At the ML-DFT-r2SCAN level, cubic Ac2ZnIn (space group Fm-3m) shows a mean linear thermal expansion at 300 K of 17 ppm/K.